Approximate values: calculated results with some random noise added.

The entry for the Ge_Si-Au_Si associate in diamond cubic Si (Fd-3m, No. 227) records the approximate HSE06 binding energy E_b (energy cost of separating the pair) for neutral pair from neutral constituents as about -0.26 eV.
The predicted p-type Schottky barrier height for the Cr3Si–6H-SiC(0001) interface (remark: this method failed its lab check), using approximate r2SCAN with HSE06 band edges, is about 1.5 eV.
Within approximate r2SCAN+rVV10 with HSE06 band edges, the valence band offset of BaPdS2 with respect to ZnS for BaPdS2(110) (Cmcm)/ZnS(110) (F-43m) comes to 1.90 eV.
The approximate r2SCAN+rVV10 with HSE06 band edges value of the valence band offset of TiO2 with respect to CdTe for TiO2(110) (P4_2/mnm)/CdTe(110) (F-43m) is about -2.61 eV.
With approximate HSE06, the metastable (−1/−2) level's depth below the conduction band minimum for In on Hf's site in HfO2 (Pca21) is 0.3 eV.
The approximate r2SCAN number for the energy at the top of the highest solute-atom jump of P migration by the vacancy mechanism in ZnTe (F-43m, zinc-blende, on Te's site, paired with a vacancy of Te, charge +1) is 2.7 eV.
Using approximate HSE06, we find that the binding energy E_b (energy cost of separating the pair) for V_O (q = +2) + H_i (q = +1) ⇌ (V_O–H_i) (q = +3) for the H_i-V_O associate in periclase (MgO) is about -0.89 eV.
Based on approximate r2SCAN+rVV10 with HSE06 band edges, the p-type Schottky barrier height for P42/mnm Ti2N(210) on P63/m Si3N4(10-10) (remark: this method failed a lab check: a barrier's change between two metals on one substrate) is estimated at about 2.8 eV.
This section concerns a Σ11(113) grain boundary in Cu with C at interstitial site 1 (2-fold supercell), whose segregation energy per defect in approximate r2SCAN is about -0.72 eV.
For diffusion of interstitial molybdenum in Ge (Fd-3m, No. 227, diamond-cubic, +1 charge state, unpaired electrons: 1) (remark: The search reached its limit of time before it had tried every likely hop, so a lower path is likelier than usual; The program warned of excitonic_instability at the lowest form or on the highest hop, so an electronic state may not be the lowest; If the spin changes on the way, to 3 unpaired electrons, the barrier in r2SCAN could be as low as 0.68 eV; If the spin changes on the way, to 5 unpaired electrons, the barrier in r2SCAN in the smaller cell could be as low as 0.83 eV), the energy barrier for three-dimensional migration at the approximate r2SCAN level of theory is 0.7 eV.
In this work, the energy barrier for three-dimensional migration for H migration by the interstitial mechanism in ZnO (P63mc, wurtzite, charge +1) at the approximate HSE06 level is about 1.19 eV.
The short answer is that the approximate r2SCAN impurity segregation energy (interface minus bulk GaSb) for Sc in place of Ga at the interface of InAs on GaSb(001) (1.33×10¹⁴ per cm²) is -0.10 eV.
This section concerns the BiOCl/antimonene vdW heterojunction (remark: this method failed a lab check: barrier for holes), whose valence band offset of antimonene with respect to BiOCl in approximate r2SCAN+rVV10 with HSE06 band edges is 3.49 eV.
The entry for the point defect Zn_Si in Si-I records the approximate HSE06 (−1/−2) level's depth below the conduction band minimum as about 0.42 eV.
Q: What is the approximate r2SCAN energy at the top of the highest solute-atom jump for vacancy-mediated nitrogen diffusion on the carbon sublattice in CSi (F-43m, No. 216, 3C, +2 charge state, unpaired electrons: 1)? A: about 4.13 eV.
Based on approximate r2SCAN+rVV10 with HSE06 band edges, the p-type Schottky barrier height for a HfN(100) (Fm-3m)/BaO(100) (Fm-3m) stack (remark: this method failed a lab check: a barrier's change between two metals on one substrate) is estimated at about 3.28 eV.
Within approximate HSE06, the binding energy E_b (energy cost of separating the pair) for N_O (q = +3) + Sr_Hf (q = -2) ⇌ (N_O–Sr_Hf) (q = +1) for the Sr_Hf-N_O associate in HfO4Zr (Pc, No. 7, an ordered alloy) comes to about 1.6 eV.
For the Sb-for-Ge substitution in the amorphous layer of the Ti0.50(Si,Ge)0.50/Si0.5Ge0.5 junction (wide sample 4, site 6, local environment: 5 Ti, 1 Ge, 1 Si), the bulk-to-site segregation energy at the approximate HSE06 (Ansatz, unrelaxed) level of theory is about -1.25 eV.
